Estimates for ideal, clean interfaces

formula  method  work of separation [J/m²]
Rh2P (111)/LaGa2 (0001)  ML-estimated r²SCAN+rVV10  2.7
RuB2 (100)/Y2C (0001)  ML-estimated r²SCAN+rVV10  3.3
R-3m NaHF2(01-12) on I4/mcm BaTe2(112)  ML-estimated r²SCAN+rVV10  0.4
LaPd3 (100)/CuAl2 (211)  ML-estimated r²SCAN+rVV10  3.8